Surrogate-model predictions.

amorphous Zr15Cu12Si41B32 (at.%) by ML-r2SCAN (remark: a learned potential made the glass; the modulus is about 15% above a fully relaxed glass's) → Young's modulus 136 GPa